# Estimates from a network trained on simulations for possibly hypothetical materials (not calculations)

When MgAg8Ga4 (space group C2/m) is calculated with ML-LDA, the bulk modulus is 105 GPa.

When amorphous Al50Si31Y19 oxide is calculated with ML-r2SCAN (remark: a learned potential made the glass), the estimated energy gap including band tails is 4.48 eV.

When Zn2Ge2Sb3As (space group C2) (at 300 K) is calculated with ML-r²SCAN+rVV10, the monoisotopic lattice thermal conductivity is 13.8 W/(m K).

When VRh3 on AlGaN2(0001) is calculated with ML-r²SCAN with HSE06 band edges (remark: this method failed a lab check), the n-type SBH is 2.36 eV.